Estimates for ideal, clean interfaces

Compound & Method & Remark & Ideal work of separation [J m⁻²] \\
\hline
F-43m GaN(100) covered by Fd-3m HfMo2(110) & ML-predicted r2SCAN+rVV10 & this method failed a lab check: work of separation & 5.3 \\
R-3 SbI3(10-11) on P-421m AgYTe2(001) & ML-predicted r2SCAN+rVV10 & - & 0.3 \\
Im-3m V(100) on P-3m1 MgAl2C2(0001) & ML-predicted r2SCAN+rVV10 & this method failed a lab check: work of separation & 2.8 \\
C2/m NbAs2(001) covered by Pm-3m ScPd3(111) & ML-predicted r2SCAN+rVV10 & - & 3.1 \\
P-3m1 Pr2O2S(0001) covered by P21/m V2O5(001) & ML-predicted r2SCAN+rVV10 & - & 1 \\
I4/mcm Ta2Ni(110) covered by R-3m Y2C(0001) & ML-predicted r2SCAN+rVV10 & - & 3 \\
Cmcm YGe(001) covered by Pnma Cr3C(010) & ML-predicted r2SCAN+rVV10 & - & 3.5 \\
Mg(0001) on Bi2O3(−101) (bismite structure) & ML-predicted r2SCAN+rVV10 & this method failed a lab check: a work of adhesion's change between two substrates & 1.1 \\